Learned estimates of DFT results for possibly hypothetical materials (not calculations):

According to ML-r²SCAN+rVV10, Cs2GeAs2 (space group Ibam) has a mean electron effective mass of 1.23 electron masses. According to an ML model of the study of a defect (r²SCAN, against HSE06's band edges, with one trapped carrier's self-interaction removed), interstitial Ga in Mg2Ti3O8 (space group P63mc) (remark: further charges may be stable) has a defect's formation energy in mid-gap, under the growth that favours it of -2.66 eV. According to ML-r²SCAN+rVV10, 2L-As2PdSe6 (remark: this method failed a lab check) has a work of separation of 0.317 J/m². According to ML-r²SCAN+rVV10 with HSE06 band edges, cubic La2Zr2O7 (110) on tetragonal AlGaAs2 (100) [zincblende (110)] has a valence offset (film less substrate) of -2.99 eV. At the ML-r²SCAN level, Bi2O(SO4) (space group P-421c) shows a mean electron effective mass of 0.79 electron masses. At the ML-r²SCAN+rVV10 with HSE06 band edges level, cubic TiRu (111)/trigonal MgO2H2 (0001) (remark: this method failed a lab check) shows an electron barrier of 1.66 eV. At the ML-r²SCAN+U+rVV10 level, the (101) facet of Ba2ZnF6 (space group Cmce) shows a surface energy of 0.64 J/m². At the ML-r²SCAN+rVV10 level, C2H5ClCuO4 (space group P21/c) shows a shear modulus of 12.4 GPa. At the ML-r²SCAN level, a neutral vacancy on the Sr sublattice in Sr3La12ZrSb2 (space group P-3m1) (strontium-rich environment) shows a formation energy of 1.19 eV. At the ML-HSE06 level, Ca4SiTeSe (space group I212121) shows an estimated band gap of 1.50 eV. At the ML-r²SCAN level, amorphous SiO2/HfO2 with an oxide layer of 75% Y and 25% Gd (remark: a learned potential made the glass; this method failed a lab check; the HfO2 is largely crystalline) shows a threshold shift of -0.410 V. At the ML-HSE06 level, S on N's site in Hf3N4 (space group I-43d) (remark: further charges may be stable) shows a transition level above valence band (+1/0) of 1.95 eV. According to ML-r²SCAN+rVV10 with HSE06 band edges, trigonal Ag2BaS2 (0001) on orthorhombic Y3GaO6 (110) has a valence offset (film less substrate) of 1.45 eV. At the ML-r²SCAN level, the ZrN/Ga2AsSb (001) contact shows an interface energy of 1.32 J/m². At the ML-r²SCAN+rVV10 with HSE06 band edges level, orthorhombic WTe2 (001)/hexagonal AlN (10-10), coincidence cell 2 (remark: this method failed a lab check) shows an electron barrier of 3.64 eV. At the ML-r²SCAN with HSE06 band edges level, a Si antisite on the Zn site in Zn2SnSiP4 (space group I-4) (remark: further charges may be stable) shows a transition level above valence band (+1/0) of 1.59 eV.